Values estimated by a neural network

Within ML-r²SCAN, NiTl3 in P42/mnm is found to have a mean linear CTE at 300 K of 23.2 ppm/K.
SrZn2Ga2 in I4/mmm, no. 139 was studied in ML-r²SCAN, where its mean linear CTE at 300 K equals 18.2 ppm/K.
Within ML-r²SCAN+rVV10, Bi3Se4 in I-43d is found to have a mean linear CTE at 300 K of 20.8 ppm/K.
Sc3Ag3O in Fd-3m was studied in ML-r²SCAN, where its mean linear CTE at 300 K equals 14.0 ppm/K.
Within ML-r²SCAN+rVV10, quasi-harmonic to first order, TiAsSe in Immm is found to have a r²SCAN orientation-averaged coefficient of linear thermal expansion at 300 K of 11.5 ppm/K.
Within ML-r²SCAN, V3SiC in Cmcm, no. 63 is found to have a mean linear CTE at 300 K of 6.8 ppm/K.
Ca2TiN3 in I4/mmm, no. 139 was studied in ML-r²SCAN, quasi-harmonic to first order, where its r²SCAN orientation-averaged coefficient of linear thermal expansion at 300 K equals 10.1 ppm/K.
La6Ni16Rh7 in Fm-3m was studied in ML-r²SCAN, quasi-harmonic to first order, where its r²SCAN orientation-averaged coefficient of linear thermal expansion at 300 K equals 11.5 ppm/K.
Cu2Al3Si in P4mm, no. 99 was studied in ML-r²SCAN, quasi-harmonic to first order, where its r²SCAN orientation-averaged coefficient of linear thermal expansion at 300 K equals 13.8 ppm/K.
Within ML-r²SCAN, quasi-harmonic to first order, Sr3Ga2GeSi in Imm2 is found to have a r²SCAN orientation-averaged coefficient of linear thermal expansion at 300 K of 14.4 ppm/K.
Within ML-r²SCAN, quasi-harmonic to first order, Ni3MgCd2 in I-4m2, no. 119 is found to have a r²SCAN orientation-averaged coefficient of linear thermal expansion at 300 K of 15.4 ppm/K.
YSc2P2 in P-3m1 was studied in ML-r²SCAN, quasi-harmonic to first order, where its r²SCAN orientation-averaged coefficient of linear thermal expansion at 300 K equals 9.0 ppm/K.